Estimates, from a fitted model

Columns: ML-estimated Debye temperature Θ_D [K]; ML-estimated melting point [K]; ML-estimated highest optical phonon frequency [cm-1]; ML-estimated formation enthalpy [eV/atom]; ML-estimated shear modulus [gigapascals]
BaSbPd, 200 1364 174 -0.99 22.4
CaSnGe, 260 1086 228 -0.51 26.9
PbF$_{0.4}$Cl$_{1.6}$, 150 790 282 -1.47 12.8
PdSn$_{3}$Se$_{4}$S$_{4}$, 200 919 331 -0.41 17.0
AgFeSO$_{4}$F, 330 957 1176 -1.53 23.7
hexagonal CuFeAl (P$\bar{6}$2m), 390 1235 353 -0.17 56
ScLaSeSO, 300 1816 500 -2.89 40.6
tetragonal AgYO$_{2}$ (P4/nmm), 300 2004 597 -2.52 33.6